Learned estimates of DFT results:

S in the Ta matrix (T = 600 K) | ML-r2SCAN meta-GGA | intergranular segregation free energy -2.33 eV
P in the Mo matrix (T = 850 K) | ML-r2SCAN meta-GGA | intergranular segregation free energy -1.76 eV
Tl in the Co matrix (T = 600 K) | ML-r2SCAN meta-GGA | intergranular segregation free energy -0.93 eV
Pb in the Ag matrix (T = 750 K) | ML-r2SCAN meta-GGA | intergranular segregation free energy -0.28 eV